Source of all values: a machine-learned model estimating the named method's output, not calculations or measurements. Some random noise has been added.

When an interstitial Na atom in the first coordination shell of F at a site normally held by As in In0.5Ga0.5As, with In and Ga in alternate (001) planes (the real alloy is mostly random) is treated with surrogate HSE06, the binding energy (separated minus paired, all defects neutral) is 1.37 eV.
Q: What is the surrogate HSE06 pair binding energy (neutral charge states, negative if unbound) for substitutional As on the Zn site and one Au atom in an interstitial position side by side in ZnS? A: 3.0 eV.
Modelling an extra N atom between lattice sites as a nearest neighbour of one Te atom in place of a host O atom in InGaZnO4 with surrogate HSE06, one finds that the binding energy (neutral pair relative to its separate neutral parts, positive if bound) is 0.3 eV.
The surrogate HSE06 data give the pair dissociation energy (energy needed to split the neutral pair into isolated neutral defects) for an extra Hf atom between lattice sites adjacent to the S-on-As substitution in zinc-blende BAs as 1.3 eV.
The table lists the surrogate HSE06 association energy (energy released on pairing, with all species neutral) for the centre in rhombohedral LaAlO3 resulting from the capture of one Mn atom in an interstitial position by an empty La lattice site as 7.32 eV.
We consider a pair of adjacent defects in BN (P63/mmc) comprising Sn substituting for B and Ba on the B sublattice (remark: all defects neutral), for which the surrogate HSE06 pair binding energy is 3.9 eV.
The predicted pairing energy (isolated neutral defects minus neutral pair, positive if bound) for hexagonal La2O3 with In occupying one La site sitting right next to a single W interstitial, using surrogate HSE06, is about 2.22 eV.
Property: binding energy (neutral pair relative to its separate neutral parts, positive if bound); system: one Cu atom in an interstitial position as a nearest neighbour of substitutional Ti on the C site in diamond; surrogate HSE06 value: 2.7 eV.
This section concerns the nearest-neighbour configuration of the Ga-on-C substitution and one Hf atom in place of a host C atom in C (Fd-3m) (remark: all defects neutral), whose pairwise binding energy in surrogate HSE06 is 0.5 eV.
The entry for the Pd interstitial adjacent to interstitial O in zinc-blende GaSb records the surrogate HSE06 neutral binding energy (referenced to the two isolated neutral defects, positive if pairing is favoured) as about 0.6 eV.
Going by surrogate HSE06, the neutral-state binding energy for InGaZnO4 (P2/m) with one Zr atom in an interstitial position sitting right next to Na at an interstitial site should be 0.00 eV.
